Estimates from a network trained on simulations for materials that may not exist (not simulated directly):

Calculations on Cu2AsPS4 (Pmn21) with ML-DFT (r2SCAN) yield a sum of IR intensities of 2092 km/mol. Calculations on In$_2$Ge$_5$S$_9$ (I4$_1$md) with ML-r2SCAN+rVV10 and r2SCAN yield a sum of IR intensities of 6315 km/mol. Calculations on GaNbF$_6$ (P$\bar{1}$) with ML-r2SCAN+U and HSE06 yield a sum of IR intensities of 3210 km/mol. Calculations on Cu4O(AsO4)2 (P-1) with ML-r2SCAN and HSE06 yield a sum of IR intensities of 8502 km/mol.